Estimates from a network trained on simulations (not calculations):

Within ML-DFT-r2SCAN, the (101) surface of Nb7Co5Ag5Pd7 [Pmma] is found to have a r²SCAN adsorption energy of OOH of 2.17 eV.
Within ML-DFT-r2SCAN, BaNi2Fe2N4 [C2/c] is found to have an incompressibility of 110 GPa.
Within ML-DFT-r2SCAN, CuSc2S3 [P-3m1] is found to have an estimated E_gap of 0.00 eV.
Within ML-DFT-r2SCAN, Ni3Ge on a 4H-SiC(000-1) substrate is found to have an interfacial energy σ of 1.22 J/m^2.
Within ML-r2SCAN+rVV10, the (001) surface of NaK2O2 [Pnma] is found to have an ionization potential of 1.88 eV.
Sr2Ta2O7 [C2/m] (at 300 K) was studied in ML-DFT-r2SCAN, where its phonon thermal conductivity of the isotopically pure crystal equals 3.8 W/m·K.
the Pt(001)–CeO2(111) interface was studied in ML-r2SCAN+rVV10 (remark: this method failed a lab check), where its work of separation equals 1.59 J/m^2.
a Co(10-10) contact to ML SnS2 was studied in ML-r2SCAN+rVV10 with HSE06 band edges (remark: this method failed a lab check), where its n-type Schottky barrier equals 0.72 eV.
amorphous Mg0.8Ba0.2O on top of GaN was studied in ML-r2SCAN with hybrid band edges (remark: a learned potential made the glass; this method failed a lab check), where its conduction band step from GaN to Mg0.8Ba0.2O1 equals 1.20 eV.
Ti4V2Pt3C3 [Pm] was studied in ML-DFT-r2SCAN, where its formation energy per atom equals -0.86 eV/atom.
Ag on W's site in WMoTe2Se2 [P-6m2] was studied in ML-DD-RSH-CAM (remark: further charges may be stable), where its (-1/0) thermodynamic transition level above the valence band edge equals 0.64 eV.
melt-quenched amorphous La0.51Ti0.42Y0.07O1.71 was studied in ML-r2SCAN with HSE06's shift (remark: a learned potential made the glass; this method failed a lab check), where its estimated Tauc gap equals 4.62 eV.
InF3(01-12) (R-3c)/TaAs2(10-1) (C2/m), fit 4 was studied in ML-r2SCAN+rVV10 (remark: this method failed a lab check), where its work of separation equals 0.75 J/m^2.
Within ML-r2SCAN+rVV10, the (21-31) surface of NiIr3B3 [R-3] is found to have a vacuum work function of 5.27 eV.
Within ML-HSE06 + SOC, the In0.4375Al0.5625As0.5Sb0.5/In0.1875Al0.8125As heterojunction on a (001) GaSb substrate (remark: this method failed a lab check) is found to have a valence band step from In0.1875Al0.8125As to In0.4375Al0.5625As0.5Sb0.5 of 0.25 eV.
a La3Ta/amorphous Al2O3 stack, with 2 interfacial O atoms per nm² was studied in ML-DFT-r2SCAN (remark: a learned potential made the glass; this method failed a lab check), where its effective workfunction Φ_eff equals 3.28 eV.
tetragonal double perovskite Sr2GaSbO6 was studied in ML-DFT-r2SCAN, where its orientation-averaged linear expansion coefficient α(300 K) equals 9.7 10⁻⁶/K.
Within ML-r2SCAN+rVV10, amorphous Si96Ca4 oxide (remark: a learned potential made the glass) is found to have a Young's modulus (Y) of 68 GPa.
Within ML-r2SCAN with HSE06 band edges, Ni5Ga3 on a 6H-SiC(000-1) substrate (remark: this method failed a lab check) is found to have an n-type Schottky barrier of 1.02 eV.
Y4NiPd [C2/c] was studied in ML-DFT-r2SCAN, where its bare plasma frequency ω_pl equals 2.06 eV.
Within ML-r2SCAN+rVV10 with HSE06 band edges, Re(0001) on Bi2O3(−101) (bismite structure) is found to have an n-type Schottky barrier of 1.32 eV.
A neutral S-site vacancy in Na4CeNp3S8 [P-1] (S-rich) was studied in ML-DFT-r2SCAN, where its formation energy equals 4.85 eV.
melt-quenched amorphous (Ga2O3)0.73(SiO2)0.198(Al2O3)0.072 was studied in ML-r2SCAN+rVV10 (remark: a learned potential made the glass), where its E_form equals -2.21 eV/atom.
Mg3B2N4 [P21/m] was studied in ML-B3LYP, where its high-frequency dielectric constant equals 3.50.
A F self-interstitial in LaSF [P-6m2] was studied in ML-r2SCAN with HSE06 band edges (remark: further charges may be stable), where its (-1/0) thermodynamic transition level above the valence band edge equals 0.93 eV.
Within ML-r2SCAN+U, Sr3FeGaO6 [R-3c] (remark: without LO-TO splitting) is found to have an ω_max(Γ) of 621 1/cm.
the Sn(100)–KBr(110) interface was studied in ML-r2SCAN+rVV10 (remark: this method failed a lab check), where its work of separation equals 0.28 J/m^2.
Within ML-DFT-r2SCAN, Ce3MgAlO7 [P63] (at 300 K) is found to have a phonon thermal conductivity of the isotopically pure crystal of 2.79 W/m·K.
Within ML-r2SCAN+rVV10, melt-quenched amorphous Hf0.71Ti0.29O1.825N0.117 (remark: a learned potential made the glass) is found to have a mass density of 8.10 g cm⁻³.
The (010) surface of Zr6Rh7Sn6 [C222] was studied in ML-DFT-r2SCAN, where its surface energy equals 1.69 J/m^2.
Within ML-r2SCAN+rVV10, Ba8ZrTi7O24 [I4mm] is found to have a m_h of 1.69 mₑ.
Ca9Bi2Te6 [Cmc21] was studied in ML-r2SCAN+rVV10, where its estimated E_gap equals 1.16 eV.